Surrogate-model predictions

bulk hexagonal BN, complex of titanium replacing a boron atom and tungsten replacing a boron atom
functional: estimated HSE06
binding energy (positive if they attract) (Fermi level at mid-gap): 0.82 eV

silicon, one Cr atom in an interstitial position adjacent to one Co atom in an interstitial position
functional: estimated HSE06
binding energy of the neutral pair: 0.58 eV

4H-SiC, nearest-neighbor pair of interstitial Cr and As at a Si site
functional: ML-HSE06
stabilization energy of the pair in As_Si(+1) + Cr_i(+1) → As_Si–Cr_i(+2): -0.43 eV

rutile SnO2, Sb at a Sn site beside a Li_Sn substitution
functional: estimated HSE06
binding energy with pair and constituents neutral: 2.71 eV

zircon-type HfSiO4, nearest-neighbor pair of the Hf vacancy and substitutional Ga on the O sublattice
functional: ML-estimated HSE06
binding energy of the pair in charge state +3: 7.81 eV

monoclinic ZrO2, vacancy on the Zr sublattice immediately neighbouring the Sn-on-Zr substitution
functional: ML-estimated HSE06
binding energy of the -6 complex: -0.85 eV

zinc-blende InP, one Al atom in place of a host In atom and interstitial N side by side
functional: ML-estimated HSE06
E_B (neutral): 0.41 eV

β-Ga2O3, V_O vacancy next to a C_i interstitial
functional: surrogate HSE06
energy released by the reaction v_O(0) + C_i(+1) → v_O–C_i(+1): 0.85 eV

zinc-blende ZnS, interstitial Be next to interstitial F
functional: ML-HSE06
binding energy (positive if they attract) (Be_i(0) + F_i(-1) → Be_i–F_i(-1)): 0.36 eV

2H-WS2, nearest-neighbour configuration of substitutional O on the S site and Ga at a site normally held by W
functional: surrogate HSE06
binding energy of the -3 complex: 0.18 eV

sinoite (Si2N2O), Hf_Si-In_Si pair
functional: ML-predicted HSE06
pair binding energy (Hf_Si(0) + In_Si(0) → Hf_Si–In_Si(0)): 0.25 eV

cubic Y2O3 (Ia-3), nearest-neighbour pair of the C interstitial and an extra Mn atom between lattice sites
functional: ML-estimated HSE06
stabilization energy of the pair in C_i(-2) + Mn_i(0) → C_i–Mn_i(-2): 0.66 eV

α-quartz SiO2, O_i interstitial beside a K interstitial
functional: surrogate HSE06
binding energy (Fermi level at the valence band's top): -0.76 eV

anatase TiO2, Al-on-Ti substitution paired with B at a site normally held by Ti at nearest-neighbour distance
functional: surrogate HSE06
binding energy (positive if they attract) (Al_Ti(0) + B_Ti(0) → Al_Ti–B_Ti(0)): 0.93 eV

w-AlN, O_N-O_N complex
functional: estimated HSE06
binding energy, neutral complex from neutral partners: 1.51 eV

molybdenite (MoS2) (P63/mmc), first-neighbour pair formed by As at a site normally held by Mo and In at a site normally held by Mo
functional: ML-predicted HSE06
association energy for As_Mo(+1) + In_Mo(-1) → As_Mo–In_Mo(0): 0.58 eV

HfZrO4 (Pc), nearest-neighbor pair of an extra, interstitial H atom and Ag on the Zr site, an ordered alloy
functional: estimated HSE06
binding energy (positive if they attract) (Ag_Zr(0) + H_i(+1) → Ag_Zr–H_i(+1)): 0.51 eV

rock-salt MgO, 1NN complex of Sr substituting for Mg with S occupying one O site
functional: estimated HSE06
binding energy (positive if they attract) (between neutral defects): 0.03 eV

alpha-GaN, Sc_Ga-W_Ga complex
functional: ML-estimated HSE06
neutral complex dissociation energy: 0.19 eV

rhombohedral LaAlO3, complex of the Br-on-O substitution and one Zn atom in place of a host Al atom at nearest-neighbour separation
functional: ML-estimated HSE06
reaction energy gain for Br_O(+1) + Zn_Al(0) → Br_O–Zn_Al(+1): 0.7 eV

polar orthorhombic HfO2, Ca on Hf's site next to Zr on Hf's site
functional: ML-HSE06
pair binding energy for a Fermi level at mid-gap: 0.04 eV

zinc-blende GaAs, complex of one S atom in place of a host As atom and B at a site normally held by Ga at nearest-neighbour separation
functional: estimated HSE06
stabilization energy of the pair in B_Ga(0) + S_As(+1) → B_Ga–S_As(+1): -0.27 eV

alpha-BeO, Ta-on-Be substitution with substitutional B on the Be site as its nearest neighbour
functional: ML-HSE06
fixed-charge binding energy (q = 0): 2.34 eV

zinc-blende CdTe (F-43m), Se on Te's site next to interstitial vanadium (V, which isn't a vacancy)
functional: estimated HSE06
complex binding energy (positive means attraction) for Fermi level at the valence band maximum: -0.32 eV

hexagonal La2O3, C-on-O substitution immediately neighbouring the V_O defect
functional: ML-predicted HSE06
complex binding energy for total charge +2: 0.52 eV

bixbyite In2O3 (Ia-3), Sn on In's site next to Sr on In's site
functional: estimated HSE06
binding energy with pair and constituents neutral: 2.47 eV

β-Si3N4, single Sn atom replacing Si and Ge substituting for Si side by side
functional: ML-predicted HSE06
binding energy for all-neutral constituents: -0.09 eV

zinc-blende ZnSe (F-43m), single Fe atom replacing Zn paired with interstitial O at nearest-neighbour distance
functional: ML-estimated HSE06
binding energy (positive if they attract) (Fe_Zn(+1) + O_i(0) → Fe_Zn–O_i(+1)): 0.2 eV

cubic diamond (C), Pt at a site normally held by C immediately neighbouring the Mg_C substitutional defect
functional: ML-estimated HSE06
binding energy (positive if they attract) (Fermi level at the valence band's top): 5 eV

crystalline InGaZnO4, with Ga and Zn ordered in rows, nearest-neighbour configuration of the Si-on-Zn substitution and a single P atom replacing Ga
functional: surrogate HSE06
binding energy (attraction positive) for P_Ga(+2) + Si_Zn(+2) → P_Ga–Si_Zn(+4): -0.99 eV

alpha-Al2O3 (R-3c), Li on Al's site next to Sn on Al's site
functional: estimated HSE06
energy lowering upon pairing, Li_Al(-2) + Sn_Al(-1) → Li_Al–Sn_Al(-3): -0.57 eV

zinc-blende GaP, extra, interstitial Ga atom next to interstitial Ni
functional: ML-estimated HSE06
pair binding energy for a Fermi level at the valence band's top: -0.38 eV